Approximate values from a learned model for known or invented materials:

[ML-r2SCAN+D4] Cu(NO3)2 [Pa-3]: bulk modulus K = 30 GPa
[ML-DFT-PBEsol] TcNi2 [Fddd, #70], (0 1 1) face: workfunction = 5.0 eV
[ML-DFT (r2SCAN)] MgBe6C2N2 [P-4m2, #115]: average lattice thermal conductivity κL at room temperature without isotope scattering (Boltzmann transport equation, r2SCAN) = 25 W m-1 K-1
[ML-r2SCAN with HSE06 band edges] RbSi3BP4 [P21/m, #11], phosphorus-on-silicon antisite defect, in the growth environment that most promotes this defect (remark: further charges may be stable): defect formation energy with EF halfway between the VBM and CBM = 1.0 eV
[ML-r2SCAN+rVV10] Ac3In4 [R-3], (01-12) surface: workfunction = 3.2 eV
[ML-DFT (r2SCAN)] AgScTe2 [P-3m1, #164], (0001) face: E_surf = 0.4 J/m²
[ML-HSE06 with spin–orbit coupling] AlP1−xSbx (x = 0.875)/AlAs1−xSbx (x = 0.75) heterostructure, coherently strained to (001)-oriented Hg0.625Mg0.375S (remark: this method failed a lab check): conduction band offset ΔEc (positive if lower in the first layer) = 0.0 eV
[ML-RPBE] Ir6Pt2B8Br [P-43m, #215], (1 1 0) face: DFT (RPBE) adsorption energy for O* = -0.3 eV
[ML-DFT (r2SCAN)] PtSc2ZrO6 [Cmmm, #65]: formation energy from the elements = -3.0 eV per atom
[ML-DFT (r2SCAN)] Tb2Ti7Mn17Si8B4 [P4/mmm], (001) surface: E_surf = 1.8 J/m²
[ML-hybrid DFT (HSE06)] Ag2HgSe2 [P21/c]: estimated E_gap = 0.9 eV
[ML-r2SCAN+rVV10] Tb10Co2Br15 [P-1, #2]: G = 15 GPa